Al3GaSb4Ru4O24 (space group P42nm) was studied in ML-r²SCAN, where its d ln μ/d ln V of the magnetic moment μ equals 0.36.
Within ML-r²SCAN, SrCu3Ti4O12 (space group Im-3) is found to have a d ln μ/d ln V of the magnetic moment μ of 0.18.
IrV2Mo2 (space group Cmcm) was studied in ML-r²SCAN, where its d ln μ/d ln V of the magnetic moment μ equals 9.86.
Within ML-r2SCAN+U, Sc4Fe3CoBi8O24 (space group P-1) is found to have a d ln μ/d ln V of the magnetic moment μ of 0.06.
Within ML-r2SCAN+U, Li10HfMn2Sn2O14 (space group P4/mmm) is found to have a d ln μ/d ln V of the magnetic moment μ of 0.20.
Within ML-r2SCAN+U, RbCoMnO4 (space group P21/m) is found to have a d ln μ/d ln V of the magnetic moment μ of 0.25.
CoSn2TiO (space group P4/mmm) was studied in ML-r²SCAN, where its d ln μ/d ln V of the magnetic moment μ equals 3.65.
C14H16N6NiO4Se2 (space group P-1) was studied in ML-r2SCAN+rVV10, where its d ln μ/d ln V of the magnetic moment μ equals -0.04.
Within ML-r²SCAN, Sr6Ca4Zr5Co10S25 (space group I4mm) is found to have a d ln μ/d ln V of the magnetic moment μ of 0.57.
Al2Cr3Hg5Se10Cl2F3 (space group Pm) was studied in ML-r²SCAN, where its d ln μ/d ln V of the magnetic moment μ equals 0.14.
Within ML-r²SCAN, Y3NiO3 (space group Imm2) is found to have a d ln μ/d ln V of the magnetic moment μ of 1.27.
K4Cr2SbPdO4 (space group Cmmm) was studied in ML-r2SCAN+U, where its d ln μ/d ln V of the magnetic moment μ equals 0.22.
Within ML-r²SCAN, Zn5Cu4Ru2Rh5 (space group P1) is found to have a d ln μ/d ln V of the magnetic moment μ of 2.82.
Zr2CrRh9 (space group P4/mmm) was studied in ML-r²SCAN, where its d ln μ/d ln V of the magnetic moment μ equals 1.85.
Ti2CoAgGe2Al2 (space group P-4m2) was studied in ML-r²SCAN, where its d ln μ/d ln V of the magnetic moment μ equals 2.58.
Within ML-r²SCAN, PtCu (space group P4/mmm) is found to have a d ln μ/d ln V of the magnetic moment μ of 3.53.